These calculated values have been blurred a little, so none is exact.

Approximate r2SCAN with HSE06 band edges puts the p-type Schottky barrier for Mo3Si/a-ZrO2 (remark: a learned potential made the glass; doubtful) at 3.65 eV.
For a MoTeSe/PtTeSe van der Waals heterostructure, the conduction-band offset (MoTeSe minus PtTeSe) at the approximate r2SCAN+rVV10 with HSE06 band edges level of theory is about 0.56 eV.
[approximate r2SCAN] The bulk-to-interface segregation energy ΔE_seg (In0.25Ga0.75As bulk reference) for the Al-on-Ga or Al-on-In substitutional defect at the interface of In0.25Ga0.75As on (001) GaAs (2D concentration of 0.78×10¹⁴ atoms per cm²) is about 0.0 eV.
For the conduction-band offset (BP minus AlAs) for the cubic BP(110)/cubic AlAs(110) heterojunction, the approximate r2SCAN+rVV10 with HSE06 band edges value is 0.34 eV.
Approximate r2SCAN predicts the migration energy barrier Em parallel to the (0 0 1) plane for Cu migration by the interstitial mechanism in Al2O3 (R-3c, corundum, charge +1) to be about 1.6 eV.
Approximate HSE06 E_bind (neutral defects, energy released on pairing) for a pair made of S at a substitutional site and Bi at a substitutional site in germanium-I (remark: a level of Bi_Ge–S_Ge(0) may be missing): about 2.09 eV.
The entry for a pair made of a C interstitial and C at a substitutional site in diamond cubic silicon (Fd-3m) records the approximate r2SCAN E_bind ((C(Si)-C(i))^- formed from C(Si)^0 + C(i)^-, energy released on pairing) as about 1.3 eV.
Using approximate r2SCAN+rVV10, we find that the work per unit area to separate the interface into two free surfaces for cubic BaNbO3(100) grown on face-centered cubic Rh(100) is about 2.99 J m-2.
